{"formula": "amorphous Nb36La26W25Ti13 oxide", "xc": "ML-r2SCAN meta-GGA", "remark": "a learned potential made the glass", "total dielectric constant (electronic + ionic)": 17.9}
{"formula": "CdGaCuICl4", "sg": "P-42c", "case": "Si replacing Ga (Si_Ga), Δμ at the growth limit of lowest defect ΔHf", "xc": "ML-r2SCAN with HSE06 band edges", "remark": "further charges may be stable", "formation energy with the Fermi level at midgap [eV]": 1.35}
{"formula": "Cd3SeS2", "sg": "Cc", "xc": "ML-r2SCAN meta-GGA", "static dielectric constant κ": 9.4}
{"formula": "CaMoO4", "sg": "F-43m", "xc": "ML-r2SCAN meta-GGA", "B0 [GPa]": 48.4}
{"formula": "α-Co2Si(001)/orthorhombic LaGaO3(100)", "xc": "ML-r2SCAN+rVV10 with HSE06 band edges", "remark": "this method failed a lab check", "n-SBH [eV]": 1.89}
{"formula": "Zr", "sg": "Im-3m", "case": "dilute Ti solute", "xc": "ML-r2SCAN meta-GGA", "solution energy relative to the elemental solute [eV]": 0.34}
{"formula": "In(SeH)Se", "sg": "Pc", "xc": "ML-r2SCAN+rVV10", "average lattice thermal conductivity κL at 300 K without isotope scattering (Boltzmann transport equation, r2SCAN) [W/m·K]": 2.35}
{"formula": "AlGaN2(0001) covered by ZrNi2Ga", "xc": "ML-r2SCAN meta-GGA", "interface energy [J m-2]": 0.86}
{"formula": "a-SiO2/a-HfO2 interface with Ho–Ce oxide interlayer (cation ratio 75:25)", "xc": "ML-r2SCAN meta-GGA", "remark": "a learned potential made the glass; this method failed a lab check; the HfO2 is largely crystalline", "Vt shift [V]": -0.411}
{"formula": "Pr6RuBr10(1-10) surface", "sg": "P-1", "xc": "ML-r2SCAN meta-GGA", "remark": "4f levels left out", "IP [eV]": 3.96}
{"formula": "La2MnAs(011) surface", "sg": "P2_1/m", "xc": "ML-r2SCAN meta-GGA", "ΔE_ads(CO) at the r²SCAN level [eV]": -2.34}
{"formula": "Cs2PdCl6", "sg": "Fm-3m", "xc": "ML-r2SCAN+rVV10", "remark": "without LO-TO splitting", "highest phonon wavenumber at q = 0 (without LO–TO splitting) [cm⁻¹]": 326}
{"formula": "crystalline MoScN2/a-ZrO2", "xc": "ML-r2SCAN meta-GGA", "remark": "a learned potential made the glass", "work of adhesion Wad for rigid separation [J m-2]": 2.20}
{"formula": "Ta6Nb5Pt(105) surface", "sg": "Immm", "xc": "ML-r2SCAN meta-GGA", "work function [eV]": 4.58}
{"formula": "Y3ZrLa4", "sg": "P4/mmm", "xc": "ML-r2SCAN meta-GGA", "estimated band-gap energy [eV]": 0.00}
{"formula": "melt-quenched amorphous (La2O3)0.79(Al2O3)0.21", "xc": "ML-r2SCAN meta-GGA", "remark": "a learned potential made the glass", "total dielectric constant (electronic + ionic)": 23.3}